Estimated by a model fitted to DFT

We ran ML-estimated DFT-HSE06 on Al on Si's site next to interstitial Na in diamond cubic Si (space group Fd-3m) and found that its complex binding energy (positive = bound) for EF at the CBM is 0.57 eV.

When Cl on Se's site next to Ge on Zn's site in zinc-blende ZnSe (space group F-43m) is calculated with estimated DFT-HSE06, the complex binding energy (positive = bound) for neutral defects is 0.67 eV.

When Cl on O's site next to P on La's site in hexagonal La2O3 (space group P-3m1) is calculated with surrogate DFT-HSE06, the complex binding energy (positive = bound) for Cl_O′ + P_La′′′ -> (Cl_O-P_La)′′′′ is 1.76 eV.

We ran surrogate DFT-HSE06 on an Ag–Te defect pair (Ag_Cd–Te_Cd) in sphalerite-type cadmium(II) telluride and found that its complex binding energy (positive = bound) for Ag_Cd′ + Te_Cd× -> (Ag_Cd-Te_Cd)′ is 0.05 eV.

We ran ML-DFT-HSE06 on a S–Na defect pair (S_O–Na_i) in hafnium zirconate (HfZrO4) (space group Pc) (alloy with ordered site occupancy) and found that its complex binding energy (positive = bound) for EF at midgap is 0.14 eV.

We ran surrogate DFT-r2SCAN on diffusion of O-site As via O vacancies in rutile tin(IV) oxide (space group P42/mnm) (singly positive) and found that its migration barrier is 2.5 eV.

When a Hf–Sb defect pair (Hf_Zn–Sb_Zn) in zinc blende ZnS (space group F-43m) is calculated with surrogate DFT-HSE06, the complex binding energy (positive = bound) for EF at midgap is -0.54 eV.

We ran ML-DFT-HSE06 on a vacancy of C next to interstitial N in C (space group Fd-3m) (remark: shallow levels aren't counted) and found that its (-/2-) charge transition level above the VBM is 4.64 eV.

We ran ML-estimated DFT-r2SCAN on Mn migration by the interstitial mechanism in GaN (space group P63mc) (wurtzite, charge +3) and found that its migration barrier is 1.29 eV.

We ran ML-estimated DFT-r2SCAN on P_i diffusion in cuprite red copper oxide (space group Pn-3m) (triply positive) and found that its migration barrier is 1.04 eV.

We ran surrogate DFT-HSE06 on a Cd–Se defect pair (Cd_B–Se_N) in h-boron nitride (space group P63/mmc) and found that its complex binding energy (positive = bound) for Cd_B′ + Se_N• -> (Cd_B-Se_N)× is 1.64 eV.

We ran surrogate DFT-HSE06 on N on Ge's site next to Te on Ge's site in diamond-cubic Ge (space group Fd-3m) and found that its complex binding energy (positive = bound) for neutral defects is 2.14 eV.

When an Y–Zr defect pair (Y_Al–Zr_Al) in α-aluminum(III) oxide is calculated with ML-predicted DFT-HSE06 (remark: shallow levels aren't counted), the (+/0) charge transition level above the VBM is 5.96 eV.

When B_i diffusion in zinc blende gallium(III) antimonide (space group F-43m) (net charge 0) is calculated with ML-estimated DFT-HSE06, the migration barrier is 0.74 eV.

When a Li–Na defect pair (Li_Si–Na_Si) in beta-trisilicon tetranitride (space group P63/m) is calculated with estimated DFT-HSE06, the complex binding energy (positive = bound) for Li_Si′′′ + Na_Si′′′ -> (Li_Si-Na_Si)′′′′′′ is -2.91 eV.

When an In–Si defect pair (In_Ga–Si_Ga) in ZB gallium monoarsenide is calculated with surrogate DFT-HSE06, the complex binding energy (positive = bound) for neutral defects is 0.02 eV.

We ran ML-predicted DFT-HSE06 on a Ca–vacancy defect pair (Ca_In–V_In) in c-diindium trioxide (remark: shallow levels aren't counted) and found that its (+/0) charge transition level above the VBM is 0.98 eV.

We ran ML-DFT-HSE06 on a Ni interstitial paired with a vanadium interstitial in baddeleyite (zirconium(IV) oxide) and found that its complex binding energy (positive = bound) for Ni_i• + vanadium_i•• -> (Ni_i-vanadium_i)••• is -0.14 eV.

When Pd_i diffusion in zinc blende gallium monophosphide (space group F-43m) (doubly positive) is calculated with ML-predicted DFT-HSE06, the migration barrier is 0.87 eV.

When Cl on C's site next to In on C's site in 4H-SiC (space group P63mc) is calculated with surrogate DFT-HSE06 (remark: shallow levels aren't counted), the donor ionization energy (+/0) is 0.7 eV.

We ran ML-predicted DFT-HSE06 on a Sr–Ni defect pair (Sr_Zn–Ni_i) in wurtzite zinc monoxide (space group P63mc) (remark: shallow levels aren't counted) and found that its (2+/+) charge transition level above the VBM is 0.95 eV.

We ran ML-predicted DFT-HSE06 on an As–Li defect pair (As_O–Li_Mg) in magnesium monoxide (MgO) (space group Fm-3m) (remark: shallow levels aren't counted) and found that its (6+/4+) charge transition level above the VBM is 0.08 eV.

When a Ta–Zn defect pair (Ta_Al–Zn_Al) in w-aluminium nitride is calculated with surrogate DFT-HSE06, the complex binding energy (positive = bound) for Ta_Al•• + Zn_Al′ -> (Ta_Al-Zn_Al)• is 1.17 eV.

When a Cl–Cu defect pair (Cl_O–Cu_Sc) in cubic scandium sesquioxide (space group Ia-3) is calculated with estimated DFT-HSE06, the complex binding energy (positive = bound) for Cl_O••• + Cu_Sc• -> (Cl_O-Cu_Sc)•••• is 1.25 eV.

We ran ML-DFT-HSE06 on diffusion of Hf-site Ni via Hf vacancies in polar orthorhombic hafnium(IV) oxide (space group Pca21) (doubly positive) and found that its migration barrier is 3.09 eV.

We ran ML-DFT-HSE06 on a vacancy–Na defect pair (V_Al–Na_i) in zinc blende aluminium arsenide and found that its complex binding energy (positive = bound) for V_Al′ + Na_i• -> (V_Al-Na_i)× is 0.85 eV.

We ran surrogate DFT-HSE06 on a N–W defect pair (N_O–W_Ga) in indium gallium zinc oxide (InGaZnO4) (space group P2/m) (alloy with ordered site occupancy) and found that its complex binding energy (positive = bound) for N_O•••• + W_Ga••• -> (N_O-W_Ga)••••••• is -2.73 eV.

We ran ML-DFT-HSE06 on an Al–F defect pair (Al_Ge–F_i) in α-quartz germanium(IV) oxide and found that its complex binding energy (positive = bound) for Al_Ge× + F_i• -> (Al_Ge-F_i)• is 0.9 eV.

When a Hf–C defect pair (Hf_Si–C_i) in low quartz (silicon(IV) oxide) is calculated with ML-estimated DFT-HSE06, the complex binding energy (positive = bound) for Hf_Si× + C_i′′ -> (Hf_Si-C_i)′′ is 1.37 eV.

When a Nb–O defect pair (Nb_Y–O_i) in bixbyite yttrium sesquioxide is calculated with ML-predicted DFT-HSE06, the complex binding energy (positive = bound) for neutral defects is 5.04 eV.

We ran ML-predicted DFT-HSE06 on a Br–Te defect pair (Br_O–Te_O) in beta-gallium sesquioxide (space group C2/m) (remark: shallow levels aren't counted) and found that its (3+/+) charge transition level above the VBM is 1.39 eV.

We ran ML-DFT-HSE06 on In on Sn's site next to Na on Sn's site in alpha-SnO (space group P4/nmm) and found that its complex binding energy (positive = bound) for In_Sn′ + Na_Sn′ -> (In_Sn-Na_Sn)′′ is -0.25 eV.